Learned estimates of DFT results for possibly hypothetical materials (not simulated directly):

- Cu2 Pd2 Ta1 (space group R3c, rhombohedral): ML-r²SCAN Drude plasma energy ħΩ_p 3.9 eV
- As4 Ir3 Nb1 (space group Pm, monoclinic): ML-r²SCAN Drude plasma energy ħΩ_p 3.1 eV
- Ba7Y10B6N3O24 (space group P-1): ML-r²SCAN Drude plasma energy ħΩ_p 1.2 eV
- Au2 Ni1 (space group Pnma, orthorhombic): ML-r²SCAN Drude plasma energy ħΩ_p 4.6 eV